Machine-learning estimates, not calculations

Compound	Space group	System	Method	Migration barrier [eV]
anatase TiO<sub>2</sub>	-	oxygen-vacancy-assisted migration of oxygen-site arsenic, 1+ charge state	ML-predicted HSE	2.19
zinc-blende GaSb	-	gallium-vacancy-assisted migration of gallium-site strontium, 2+ charge state	estimated HSE	2.1
Si3N4	P63/m	C migration by the interstitial mechanism, β-phase, charge +2	ML-r²SCAN	0.96
α-quartz GeO<sub>2</sub>	-	diffusion of interstitial chromium, neutral charge state	ML-estimated HSE	0.92
wurtzite ZnO	-	oxygen-vacancy-assisted migration of oxygen-site nitrogen, 1- charge state	ML-estimated r²SCAN	2.69
β-Ga<sub>2</sub>O<sub>3</sub>	-	diffusion of interstitial vanadium, 5+ charge state	ML-predicted HSE	1.14
ZnTe	F-43m	W migration by the vacancy mechanism, zinc-blende, on Zn's site, paired with a vacancy of Zn, charge -2	surrogate r²SCAN	1.61
BAs	F-43m	Mo migration by the interstitial mechanism, zinc-blende, charge +1	ML-r²SCAN	2.56
AlN	P63mc	Be migration by the interstitial mechanism, wurtzite, charge 0	ML-predicted r²SCAN	1.46
rock-salt ZrN	-	zirconium-vacancy-assisted migration of zirconium-site germanium	ML-estimated r²SCAN	3.19
zinc-blende ZnSe	-	diffusion of interstitial iron, 1+ charge state	ML-predicted r²SCAN	0.38
rock-salt TiC	-	titanium-vacancy-assisted migration of titanium-site sulfur	ML-predicted r²SCAN	4.99
YOF	R-3m	Be migration by the vacancy mechanism, rhombohedral, on Y's site, paired with a vacancy of Y, charge -4	ML-HSE	2.38
cuprite Cu<sub>2</sub>O	-	diffusion of interstitial titanium, 4+ charge state	estimated r²SCAN	0.83
zinc-blende BN	-	diffusion of interstitial cobalt, 1+ charge state	ML-estimated r²SCAN	1.42
Y3Al5O12	Ia-3d	La migration by the interstitial mechanism, garnet, charge +3	ML-estimated r²SCAN	1.54
θ-Al<sub>2</sub>O<sub>3</sub>	-	aluminum-vacancy-assisted migration of aluminum-site tantalum, 2- charge state	ML-r²SCAN	2.99
zinc-blende GaP	-	phosphorus-vacancy-assisted migration of phosphorus-site bromine, 1+ charge state	ML-r²SCAN	2.81
rhombohedral LaAlO<sub>3</sub>	-	diffusion of interstitial silver, neutral charge state	surrogate r²SCAN	1.23
rhombohedral LiTaO<sub>3</sub>	-	diffusion of interstitial manganese, 2+ charge state	ML-predicted r²SCAN	1.75
fluorite-type NiSi<sub>2</sub>	-	silicon-vacancy-assisted migration of silicon-site zinc	surrogate r²SCAN	1.73
zircon-type HfSiO<sub>4</sub>	-	diffusion of interstitial iodine, 1+ charge state	estimated HSE	0.38
bulk 2H-WS<sub>2</sub>	-	diffusion of interstitial phosphorus, 3+ charge state	ML-predicted HSE	1.46
diamond-cubic Ge	-	germanium-vacancy-assisted migration of germanium-site hydrogen, 1- charge state	ML-estimated r²SCAN	1.28
orthorhombic Si<sub>2</sub>N<sub>2</sub>O	-	diffusion of interstitial zirconium, 4+ charge state	ML-estimated HSE	1.52
zinc-blende InP	-	diffusion of interstitial carbon, 4+ charge state	estimated HSE	1.88
4H-SiC	-	diffusion of interstitial manganese, 1+ charge state	ML-estimated r²SCAN	2.86
rock-salt TaC	-	carbon-vacancy-assisted migration of carbon-site beryllium	estimated r²SCAN	3.91
wurtzite BeO	-	diffusion of interstitial indium, 3+ charge state	ML-predicted HSE	1.71
In2O3	Ia-3	C migration by the interstitial mechanism, bixbyite, charge +2	ML-predicted r²SCAN	1.68
zinc-blende ZnS	-	diffusion of interstitial zirconium, 2+ charge state	ML-predicted r²SCAN	1.42
rutile SnO<sub>2</sub>	-	diffusion of interstitial iron, 2+ charge state	surrogate r²SCAN	0.64